At the ML-r²SCAN level, a film of MgEr on InAlAs2(110) shows an interfacial energy γ of -1.6 J/m2. At the ML-r²SCAN level, a-Ta2O5–ZrO2–SiO2 (58.7 mol% Ta2O5, 30.2 mol% ZrO2, 11.1 mol% SiO2) (remark: a learned potential made the glass) shows a static k value of 18. At the ML-HSE level, monoclinic Co2TaS3 (P21/m, No. 11) shows a predicted band gap Eg of 0.0 eV. According to ML-r²SCAN+rVV10, orthorhombic AuGdLi2Cl8 (F222, No. 22) has an electron effective mass m* of 3 m_e.